This document contains no calculations or measurements, only machine-learned estimates of what each named method would give. Some random noise has been added.

If you need the pair dissociation energy (energy needed to split the neutral pair into isolated neutral defects) for a defect pair in monolayer MoS2 with P occupying one Mo site next to the Bi_S substitutional defect, surrogate HSE06 gives 1.4 eV.
With surrogate HSE06, the pair binding energy (energy of the isolated neutral defects minus that of the neutral pair) for a vacancy left by a missing Te atom and an extra Ru atom on the monolayer in adjacent positions in the monolayer MoTe2 lattice is 1.9 eV.
Result for interstitial Mn located at the Si(001)/amorphous Zr0.7La0.3O1.85 boundary (remark: an idealized interface; a learned potential made the glass), surrogate r2SCAN level, best-site segregation energy (interface minus semiconductor interior): about 0.1 eV.
Using surrogate r2SCAN, we find that the segregation energy (minimum dopant energy over interface sites minus its energy within the semiconductor) for one Fe atom in an interstitial position in the interfacial region of amorphous Si0.9Ge0.1O2/Si(001) (remark: an idealized interface; a learned potential made the glass) is -0.2 eV.
For the relaxed separation work for Au(001) on MoB2(10-14) (rhombohedral MoB2 structure) with 1.4e15 C atoms per square centimetre trapped beneath the film (remark: not checked against measurements), the surrogate r2SCAN value is 0.02 J/m2.
Going by surrogate HSE06, the neutral-state binding energy for an extra Co atom between lattice sites in the first coordination shell of a vacancy left by a missing Si atom in SiGe (F-43m) should be 3.11 eV.
Surrogate HSE06 predicts the neutral complex binding energy for the La_Si substitutional defect with one La atom in place of a host Si atom as its nearest neighbour in silicon to be about 1.8 eV.
For an interstitial Ag atom attached to a single Be2V defect in germanium, surrogate HSE06 gives the trapping energy (energy released when the neutral cluster binds one more neutral interstitial) as 3.7 eV.
The binding energy (separated minus paired, all defects neutral) obtained with surrogate HSE06 for the 1NN complex of interstitial Cu with the Hf-on-Ge substitution in germanium is 0.7 eV.
What does surrogate HSE06 give for the defect binding energy (pair and separate parts all uncharged, positive means bound) of the Sb-on-Mo substitution adjacent to a vacancy on the S sublattice in monolayer MoS2? 2.46 eV.
Turning to delafossite-type PtCoO2(01-12) covered first with 0.83 ML of Si and then with Nb(110) (remark: not checked against measurements), the surrogate r2SCAN relaxed interfacial work of separation amounts to 2.3 J/m2.
The predicted work of adhesion (energy per area to part the interface into relaxed surfaces, leaving the impurity where the energy is lower) for Cr(110) deposited over H impurities at 3.1e14 cm⁻² on NbN(110) (rock salt structure) (remark: this method has passed no lab check, and failed one on pairs that react), using surrogate r2SCAN+rVV10, is 3.39 J/m².
Based on surrogate r2SCAN, the best-site segregation energy for the Na_i defect in the interfacial region of Pd (fcc)/SiGe(110) (remark: an idealized interface) is estimated at -1.96 eV.
